## trigonal Fe$_{2}$Co$_{3}$Al in P$\bar{3}$m1, (10$\bar{1}$4)-oriented surface
ML-DFT-r2SCAN results
r²SCAN ΔE$_{ads}$(H): -0.78 eV

## tetragonal Y$_{2}$Zr$_{3}$C$_{2}$N$_{3}$ in I4/mmm, (213)-oriented surface
an ML model of the study of adsorption in HSE06+D4 (starting from r2SCAN's structures) results
oxygen adsorption energy E$_{ads}$ at the HSE06-D4 level: -1.00 eV